Compound & Space group & Theory & Universal elastic anisotropy index \\
\hline
Co2FN2 & C2/c & ML-r²SCAN & 2.1 \\
nickel carbodiimide & P6_3/mmc & ML-r²SCAN & 2.8 \\
CoIn2Pt & P4/mmm & ML-r²SCAN & 0.7 \\
Au3W4 & P-1 & ML-r²SCAN & 0.9 \\
F2MoO & Immm & ML-r²SCAN+U+rVV10 & 16 \\
Ag2Nb3Ni21Ta14 & Pmm2 & ML-r²SCAN & 0.9 \\
ordered Mg0.5Zn0.5Se & P3m1 & ML-r²SCAN+rVV10 & 0.27 \\
Ba2Cd3O8 & C2/m & ML-r²SCAN+U & 1.6 \\
Bi12CaPt4 & Im-3 & ML-r²SCAN+rVV10 & 1.4 \\
Cu2InSc2Sn & I-4m2 & ML-r²SCAN & 0.16 \\
Rb2ZnP2Se6 & Pmmm & ML-r²SCAN+rVV10 & 1.5 \\
CaNiSb & P-3 & ML-r²SCAN & 0.28 \\
BiSbU & P4/nmm & ML-r²SCAN+rVV10 & 0.7 \\
CsTm(SO3)Cl2 & P21/c & ML-r²SCAN & 2.4 \\
SrIn3Bi & I4mm & ML-r²SCAN & 7 \\
FeMnNiPt & Pmmm & ML-r²SCAN & 0.9 \\
ordered CeSe0.5S0.5 & P6_3/mmc & ML-r²SCAN & 0.9 \\
Ca2Ir3Zn & R-3m & ML-r²SCAN & 0.5 \\
CaGaGeNSr & P2_1/m & ML-r²SCAN & 0.4 \\
Rh3ScTi2 & P4/mmm & ML-r²SCAN & 0.3 \\
ordered Ca0.5Sr1.5Ge & Pmc2_1 & ML-r²SCAN & 0.26 \\
Cr3Mn12Re8V & Pm & ML-r²SCAN & 0.4 \\
LaLu2O8Ru & Cmmm & ML-r²SCAN & 3 \\
Y3AsO6 & R-3 & ML-r²SCAN & 0.7 \\